Machine-learning estimates, not calculations

Pna2$_{1}$ CdP$_{2}$ (100)/Fm$\bar{3}$m LiCl (100) stack
functional: estimated r²SCAN+rVV10
ideal work of separation: 0.3 J/m2